Estimates from a network trained on simulations (not calculations):

ML-r²SCAN+rVV10 run on MnBiO2Br [P21/m] finished: mean electron mass = 0.79 m_e
ML-r²SCAN run on AlY3H [Pm-3m] finished: energy of formation = -0.41 eV/atom
ML-r²SCAN run on GaAcO3 [P21/m] finished: mean electron mass = 0.40 m_e
ML-r²SCAN+U run on Zn6HgO7 [P-3m1], (01-13) surface plane finished: ionization energy = 5.72 eV
ML-r²SCAN with HSE06 band edges run on Ga2Sr3O6 [I4/mmm], substitutional La on the Sr site (La(Sr)) (remark: further charges may be stable) finished: transition level above valence band (+1/0) = 2.85 eV
ML-r²SCAN run on Hf3N2Cu [P-3m1] finished: estimated band gap = 0.00 eV
ML-r²SCAN+rVV10 run on CdZn2S3 [Fdd2], (111) surface, from the bulk band edges finished: ionization energy = 6.33 eV
ML-r²SCAN+rVV10 with HSE06 band edges run on Ag(001)–Al2SiO5(101) (andalusite structure) interface finished: electron barrier = 2.66 eV
ML-r²SCAN run on Ga2CaO4 [P21] (remark: without LO-TO splitting) finished: top optical phonon = 776 cm-1
ML-r²SCAN run on TlHf2S4 [P21/m], (10-1) surface finished: work function = 3.84 eV
ML-DD-RSH-CAM run on AgCuAl2S4 [I-42m], Mg on Cu's site (remark: further charges may be stable) finished: transition level above valence band (+1/0) = 3.17 eV
ML-r²SCAN run on Y2CrNiSi2C [Cm] finished: plasma frequency = 2.15 eV